According to ML-r2SCAN+rVV10, triclinic C17H12BrF5N2 [P1, No. 1] has a pressure coefficient of the band gap dE_g/dP of -78 meV/GPa.
At the ML-r²SCAN level, the tetragonal YPC2 (101) surface [I-42d, No. 122] shows an isotropic surface stress f (tensile positive) of 1.41 N/m.
At the ML-r2SCAN+rVV10 and r2SCAN level, AsOF3 [P21/c] shows a highest polar longitudinal optical phonon frequency of 970 cm^-1.
At the ML-r2SCAN+U shifted to the HSE06 gap level, monoclinic Ca4Co5Te3O18 [C2/c, No. 15] shows a direct absorption coefficient at 589 nm of 0.0 per μm.